{"formula": "CaMg2Be2CN2", "sg": "P21", "case": "(100) surface", "xc": "ML-DFT-r2SCAN", "E_surf [J m⁻²]": 1.23}